Output of a DFT surrogate for real and hypothetical materials.

| compound | space group | functional | remark | estimated bandgap [eV] |
|---|---|---|---|---|
| tetragonal Bi5GaLa8 | I-4, no. 82 | ML-HSE06 | - | 0.0 |
| tetragonal SiB4Te4 | I-4, no. 82 | ML-HSEsol | - | 1.4 |
| orthorhombic PrSeO3Cl | Pnma, no. 62 | ML-HSE06 | 4f levels left out | 6.0 |
| orthorhombic Pd2BiNbS3 | Pnnm, no. 58 | ML-HSE06 | - | 0.0 |